Estimated by a model fitted to DFT

| crystal | symmetry | system | theory | remark | result |
|---|---|---|---|---|---|
| zinc-blende ZnS | - | Ag_Zn-N_i complex | ML-estimated HSE06 | - | pair binding energy at total charge +1 0.92 eV |
| β-Ga2O3 | - | B on Ga's site next to interstitial Cr | ML-estimated HSE06 | - | binding energy with the Fermi level at mid-gap 0.89 eV |
| alpha-quartz SiO2 | P3221 | one Sr atom in place of a host Si atom adjacent to an interstitial N atom | ML-estimated HSE06 | shallow levels aren't counted | ε(+1/0) measured down from the conduction band edge 5.94 eV |
| hexagonal La2O3 | P-3m1 | Sn on La's site next to Y on La's site | ML-estimated HSE06 | - | binding energy (positive if they attract) (between neutral defects) 0.06 eV |
| monoclinic ZrO2 | - | -5 state of Lu_Zr + V_Zr complex | surrogate HSE06 | - | long-range migration barrier 2.64 eV |
| diamond | - | one Al atom in place of a host C atom in the first coordination shell of the N interstitial | estimated HSE06 | shallow levels aren't counted | +2/+1 transition level relative to the CBM (downward) 5.22 eV |
| Al2O3 | R-3c | Ta_Al-V_Al pair, q = -1, corundum | ML-r2SCAN | - | rate-limiting migration barrier 2.8 eV |
| InGaZnO4 | P2/m | nearest-neighbour configuration of Si substituting for In and Ca substituting for Ga, an ordered alloy | estimated HSE06 | shallow levels aren't counted | location of ε(+2/+1) above the valence band edge 0.03 eV |
| rutile SnO2 | - | single Fe atom replacing Sn as a nearest neighbour of Mg on the Sn sublattice | ML-estimated HSE06 | shallow levels aren't counted | 0/-1 thermodynamic level (from VBM) 1.27 eV |
| zinc-blende CdTe | - | F substituting for Te next to S in place of one Te atom | surrogate HSE06 | shallow levels aren't counted | +1/-1 thermodynamic level below the CBM 0.05 eV |
| diamond-cubic Ge | Fd-3m | one Be atom in place of a host Ge atom adjacent to one B atom in place of a host Ge atom | ML-predicted HSE06 | - | fixed-charge binding energy for B_Ge(-1) + Be_Ge(-2) → B_Ge–Be_Ge(-3) -0.87 eV |
| monoclinic HfO2 | P21/c | As_O-Lu_Hf complex | surrogate HSE06 | - | fixed-charge binding energy (q = +2) 1.07 eV |
| β-Si3N4 | - | nearest-neighbour pair of P substituting for N and a vacancy on the N sublattice | ML-estimated HSE06 | - | complex binding energy, P_N(0) + v_N(0) → P_N–v_N(0) 0.96 eV |
| TiO2 | I41/amd | Ca_Ti + V_Ti complex carrying total charge -6, anatase | estimated HSE06 | - | migration barrier 2.24 eV |
| 4H-SiC | P63mc | complex of the Ga_Si substitutional defect and an interstitial Fe atom at nearest-neighbour separation | estimated HSE06 | shallow levels aren't counted | transition level above valence band (0/-1) 2.73 eV |
| Ta | Im-3m | In(Ta) diffusing via V(Ta), bcc | ML-predicted r2SCAN | - | migration barrier 0.97 eV |
| rutile GeO2 | - | Si on O's site next to Ta on Ge's site | ML-estimated HSE06 | shallow levels aren't counted | thermodynamic +7/+5 level above the valence band 0.71 eV |
| zinc-blende ZnSe | - | N on the Se site paired with Ta on the Zn site | estimated HSE06 | - | binding energy when E_F lies at mid-gap 0.81 eV |
| GaAs | F-43m | migration of interstitial zirconium, zinc-blende, charge 0 | ML-r2SCAN | - | activation energy for migration 1.68 eV |
| 2H-WS2 | P63/mmc | 1NN complex of Zr substituting for W with Cl at a site normally held by S | surrogate HSE06 | - | binding energy (positive if they attract) (between neutral defects) 2.04 eV |
| wurtzite AlN | - | nearest-neighbour pair of the C-on-N substitution and the Fe-on-Al substitution | surrogate HSE06 | - | binding energy (positive if they attract) (C_N(0) + Fe_Al(0) → C_N–Fe_Al(0)) 0.88 eV |
| Y2O3 | - | interstitially diffusing W [+3], bixbyite | ML-predicted r2SCAN | - | energy barrier for diffusion (excluding formation) 2.1 eV |
| InP | F-43m | nitrogen migration by the interstitial mechanism, zinc-blende, charge -1 | ML-estimated HSE06 | - | migration enthalpy 1.71 eV |
| Ir | - | W_Ir + V_Ir complex, fcc | ML-r2SCAN | - | long-range migration barrier 2.62 eV |